Li3 Ni1 S8 (R$\bar{3}$, No. 148) was studied in ML-r²SCAN+rVV10, where its least unscreened plasma energy over polarisations equals 1.89 eV.